Estimated by a model fitted to DFT

compound & space group & system & method & result \\
\hline
zinc-blende GaP & - & Li_i-N_i pair & ML-predicted HSE06 hybrid DFT & binding energy of the complex (isolated defects minus complex) for (Li_i–N_i)^{+} from Li_i^{+} + N_i^{0} 0.4 eV \\
periclase (MgO) & - & Li_Mg-Ni_i pair & surrogate HSE06 hybrid DFT & binding energy of the complex (isolated defects minus complex) for (Li_Mg–Ni_i)^{2+} from Li_Mg^{-} + Ni_i^{3+} 2.03 eV \\
CuAu-I ordered In0.5Ga0.5As & P-4m2 & F_As-Ti_In pair, long-range-ordered alloy & ML-estimated HSE06 hybrid DFT & binding energy of the complex (isolated defects minus complex) for (F_As–Ti_In)^{3+} from F_As^{2+} + Ti_In^{+} -0.33 eV \\
wurtzite GaN & - & F_N-Fe_i pair & ML-predicted HSE06 hybrid DFT & binding energy of the complex (isolated defects minus complex) for (F_N–Fe_i)^{2+} from F_N^{2+} + Fe_i^{0} 0.46 eV \\
beta-Si3N4 & - & Re_Si-Fe_i pair & estimated HSE06 hybrid DFT & binding energy of the complex (isolated defects minus complex) for (Re_Si–Fe_i)^{2+} from Re_Si^{+} + Fe_i^{+} -0.2 eV \\
CaF2 & Fm-3m & S on F's site next to a vacancy of Ca & surrogate HSE06 hybrid DFT & binding energy of the complex (isolated defects minus complex) for (S_F–V_Ca)^{+} from S_F^{3+} + V_Ca^{2-} 4.61 eV \\
α-Al2O3 & R-3c & P on O's site next to P on O's site & estimated HSE06 hybrid DFT & binding energy of the complex (isolated defects minus complex) for (P_O–P_O)^{6+} from P_O^{3+} + P_O^{3+} -0.46 eV \\
Ge-I & - & Cu_i-Li_i pair & ML-HSE06 hybrid DFT & binding energy of the complex (isolated defects minus complex) for (Cu_i–Li_i)^{2+} from Cu_i^{+} + Li_i^{+} -0.13 eV \\